Surrogate-model predictions

NiTe2 (0001) [P-3m1] on a RuO2 (100) [P42/mnm] substrate by ML-predicted r2SCAN+rVV10 -> work of separation 0.6 J/m²
Im-3m W(111) on P-3c1 Mg4Ta2O9(0001) by ML-predicted r2SCAN+rVV10 (remark: this method failed a lab check: work of separation) -> work of separation 1.2 J/m²